Surrogate-model predictions

F-43m GaSb(110) on a Pnnm CaCl2(100) substrate
functional: ML-estimated r2SCAN+rVV10
work of separation: 0.2 J/m²